Rough figures, taken from calculations and perturbed at random

* wurtzite GaN, H interstitial with Li substituting for Ga as its nearest neighbour: approximate HSE06 0/-1 ionization level above the VBM 0.87 eV